Estimates from a network trained on simulations:

Within ML-r2SCAN+rVV10, the (110) face of orthorhombic Ru2Cd4Br3Cl9 (#58) is found to have an ionization energy of 5.6 eV.

Within ML-r2SCAN+rVV10, the (116) face of tetragonal YAgCs2F4Cl2 (#139) is found to have an ionization energy of 5.5 eV.

Within ML-r2SCAN+rVV10, the (001) face of orthorhombic RuGa2CsO6 (#63) is found to have an ionization energy of 3.3 eV.

Within ML-r²SCAN, the (100) surface of CaBiCdPO6 (Pnma) is found to have an ionization energy of 6.3 eV.

The (10-10) surface of YCrTe3 (P6322) was studied in ML-r²SCAN, where its ionization energy equals 5.1 eV.

The (100) face of monoclinic yttrium oxide (Y2O3) (#12) was studied in ML-r2SCAN+U+rVV10, where its ionization energy equals 6.0 eV.

Within ML-r2SCAN+rVV10, the (3-1-21) face of trigonal Al3YO6 (#163) is found to have an ionization energy of 6.5 eV.

Within ML-r²SCAN, the (001) face of monoclinic BeYNaF6 (#11) is found to have an ionization energy of 8.8 eV.

Within ML-r²SCAN, the (100) surface of Cu3PSe3S (Pmn21) is found to have an ionization energy of 5.2 eV.

Within ML-r²SCAN, the (10-11) face of trigonal Nb2HgSr3O9 (#164) is found to have an ionization energy of 5.4 eV.

The (011) face of triclinic Ga2Fe2SiSnO10 (#1) was studied in ML-r²SCAN, where its ionization energy equals 6.9 eV.

The (001) face of monoclinic YBaRbSe3 (#12) was studied in ML-r²SCAN, where its ionization energy equals 2.4 eV.

Within ML-r²SCAN, the (210) surface of Sr2NbTlSi2O10 (Fm-3m) is found to have an ionization energy of 5.8 eV.

The (111) face of monoclinic Al2InSb3 (#9) was studied in ML-r²SCAN, where its ionization energy equals 5.0 eV.

The (010) face of triclinic VZr9O20 (#1) was studied in ML-r²SCAN, where its ionization energy equals 5.4 eV.

Within ML-r²SCAN, the (100) surface of Ge3N4 (Pnma) is found to have an ionization energy of 6.0 eV.

The (211) face of orthorhombic GaZnK2O5 (#46) was studied in ML-r²SCAN, where its ionization energy equals 4.1 eV.

The (10-2) face of triclinic KMg6AlGe3O14HF (#2) was studied in ML-r²SCAN, where its ionization energy equals 5.8 eV.

Within ML-r²SCAN, the (001) surface of Cs2BeTiS4 (Fddd) is found to have an ionization energy of 4.7 eV.

The (010) surface of Ni3(BO3)2 (Pnnm) was studied in ML-r2SCAN+rVV10, where its ionization energy equals 5.8 eV.

Within ML-r²SCAN, the (001) face of tetragonal IrPbO4 (#88) is found to have an ionization energy of 5.8 eV.

The (100) face of monoclinic La2Te4O11 (#14) was studied in ML-r2SCAN+rVV10, where its ionization energy equals 6.2 eV.

The (21-1) face of orthorhombic yttrium cobaltite was studied in ML-r2SCAN+U+rVV10, where its ionization energy equals 5.9 eV.

Within ML-r²SCAN, the (021) face of orthorhombic Ti7Sc3HfY3O28 (#19) is found to have an ionization energy of 6.6 eV.

The (001) face of triclinic Ba2SeS6 (#2) was studied in ML-r2SCAN+rVV10, where its ionization energy equals 5.0 eV.

The (110) face of orthorhombic InAuBaS3 (#33) was studied in ML-r2SCAN+rVV10, where its ionization energy equals 5.2 eV.

The (111) surface of CaMnHf2Se6 (Fdd2) was studied in ML-r2SCAN+D4, where its ionization energy equals 5.2 eV.

Within ML-r²SCAN, the (0001) face of rhombohedral bismuth titanate (Bi4Ti3O12) (#148) is found to have an ionization energy of 5.4 eV.

The (-111) face of triclinic Ga7CdMg16Li7Te3O28 (#2) was studied in ML-r²SCAN, where its ionization energy equals 4.4 eV.

Within ML-r²SCAN, the (130) face of orthorhombic aluminum tantalate (AlTaO4) (#65) is found to have an ionization energy of 7.5 eV.

The (10-14) surface of RbThBi2 (R-3m) was studied in ML-r²SCAN, where its ionization energy equals 3.7 eV.

The (001) face of tetragonal HgMg2F6 (#136) was studied in ML-r²SCAN, where its ionization energy equals 7.7 eV.